Predictions of a model fitted to DFT for materials that may not exist (not simulated directly):

Cd3Ge6O9N4 [No. 143]; ML-HSE06; clamped-ion dielectric permittivity ε(∞): 3.50
BaZnP14 [Pnma]; ML-HSE06, on the structure from r²SCANh; HSE06 electronic dielectric constant: 8.3
CsBaAs2PbS7 [No. 1]; ML-HSE06; clamped-ion dielectric permittivity ε(∞): 5.10
K2Cr2US6 [C2/m]; ML-r²SCAN; optical dielectric constant calculated with r2SCAN: 5.97
BeSiAs2 [I-42d]; ML-HSEsol; clamped-ion dielectric permittivity ε(∞): 9.3
IrGe7O16 [Immm]; ML-r²SCAN; optical dielectric constant calculated with r2SCAN: 4.80
AgZn3InS5 [No. 1]; ML-HSE06; clamped-ion dielectric permittivity ε(∞): 5.43
Ba2TiS4 [No. 11]; ML-HSE06; clamped-ion dielectric permittivity ε(∞): 4.59
Gd2ZnO4 [No. 12]; ML-HSE06; clamped-ion dielectric permittivity ε(∞): 3.72
BiScSe3 [P21/m]; ML-r²SCAN; optical dielectric constant calculated with r2SCAN: 9.9
AgSrRhF6 [P2]; ML-HSE06; clamped-ion dielectric permittivity ε(∞): 2.54
Th2O(PO4)2 [C2/m]; ML-r²SCAN; clamped-ion dielectric permittivity ε(∞): 3.08
Si3GeW4Se4S12 [No. 121]; ML-HSE06; clamped-ion dielectric permittivity ε(∞): 6.78
CsTl2F3 [Pmc21]; ML-r²SCAN; optical dielectric constant calculated with r2SCAN: 3.43
CdBSbSe [No. 160]; ML-r²SCAN and r²SCAN+rVV10; clamped-ion dielectric permittivity ε(∞): 10.1
BaSc2(P2O7)2 [P-1]; ML-HSE06; clamped-ion dielectric permittivity ε(∞): 2.67